# Output of a DFT surrogate

ML-r2SCAN run on Y₂Rh₃CuAg₄ (P1) finished: absorption cross section per unit volume of a small sphere in water from 400 to 700 nm = 15.9 μm²/μm³
ML-r2SCAN run on Rb₂AsO₃F (Pnma) finished: calculated density = 3.76 g/cm³
ML-r2SCAN run on MoCoCuC (P3̄m1) finished: magnetic moment = 0.001 μ_B/atom
ML-r2SCAN run on RaSc2(As2O7)2 (P-1) finished: vibrational free energy F_vib at T = 200 K = 61.6 meV per atom